Surrogate-model predictions.

Formula & Symmetry & Method & ε$_s$ \\
\hline
Ag$_2$V$_4$O$_{11}$ & C2/m & ML-DFT (r2SCAN) & 38.8 \\
NiCoP$_4$O$_{12}$ & C2/c & ML-r2SCAN+U and HSE06 & 5.63 \\